Predictions of a model fitted to DFT for real and hypothetical materials (not simulated directly).

[ML-r2SCAN+rVV10 with HSE06 band edges] P63/mmc Li3As(10-10) on P-3m1 Sm2O2S(0001) (remark: 4f levels left out): conduction offset (film less substrate) = -0.6 eV